At the ML-r2SCAN level, Ca2ScSbO6 [P2_1/m, no. 11] shows a low-frequency dielectric constant of 21.0.
According to ML-r²SCAN+rVV10 with HSE06 band edges, Sn(100) on top of BaWO4(001) (remark: this method failed a lab check) has an n-type Schottky barrier height of 1.93 eV.